# Properties predicted by machine learning

Formula & Symmetry & Case & Theory & Remark & Result \\
\hline
Hf5H4S2 & I4/mmm & - & ML-DFT (r2SCAN) & - & heat of formation -0.83 eV/atom \\
zinc metavanadate & C2/m & substitutional Cl on the O site & ML-r²SCAN with HSE06 band edges & further charges may be stable & (1+/0) defect level above the top of the valence band 2.31 eV \\
interface of HgxZn1−xTe (x = 0.125) with In0.125Al0.4375Ga0.4375P, (001) orientation, at the in-plane lattice constant of GaAs & - & - & ML-HSE06+SOC & this method failed a lab check & conduction band discontinuity ΔE_c (positive if higher in In0.125Al0.4375Ga0.4375P) -0.39 eV \\
tetragonal BaMoO4(001) covered by trigonal PtS2(0001) & - & - & ML-r²SCAN+rVV10 & this method failed a lab check & work of separation 0.34 J m-2 \\
Ba2SrMgTe2S3 & P21/m & Cu on Sr's site & an ML model of the study of a defect (r²SCAN+rVV10, against HSE06's band edges, with one trapped carrier's self-interaction removed) & further charges may be stable & ΔH_f of the defect at E_F = E_VBM + E_g/2 in its most favorable growth limit 1.29 eV \\
a-W–Ge–As–Sb (40 at.% W, 4 at.% Ge, 29 at.% As and 27 at.% Sb) & - & - & ML-r²SCAN+rVV10 & a learned potential made the glass & density ρ 10.14 g/cm³ \\
CaGeO2 & P2_1/m & T = 300 K & ML-r²SCAN+U & - & isotopically pure κ_ph 6.4 W/m·K \\
Ba3NdInO6 & R-3c & migration of the Ba interstitial, ion charge: 2, path: the easiest & ML-r²SCAN on a learned potential's paths & - & migration barrier E_m 0.39 eV \\